Machine-learning estimates, not calculations

ML-r2SCAN+rVV10 gives Pbcn Mo2C(010) on R-3c Ni3C(10-14) a work of separation of 4.9 J/m².

ML-r2SCAN+rVV10 gives Ti₂O₃ (011̄2) grown on K₂Pt (110) (remark: this method failed a lab check: work of separation) a work of separation of 1 J/m².

ML-r2SCAN+rVV10 gives ScAl₃ (100) grown on BeTe (110) (remark: this method failed a lab check: work of separation) a work of separation of 0.8 J/m².

ML-r2SCAN+rVV10 gives P4/mmm PdHg(110) on P4/mbm Nb3Si2(111) a work of separation of 2.8 J/m².

ML-r2SCAN+rVV10 gives MgGeP₂ (001) grown on cubic CdS (110) a work of separation of 1.1 J/m².

ML-r2SCAN+rVV10 gives R-3m LiPb(11-20) on R-3m PdCoO2(01-12) a work of separation of 2 J/m².

ML-r2SCAN+rVV10 gives LiF (100) grown on MgSe₂ (100) a work of separation of 0.3 J/m².

ML-r2SCAN+rVV10 predicts that Cs₂PbCl₆ (100) grown on La₂SiO₅ (100) has a work of separation of 0.4 J/m².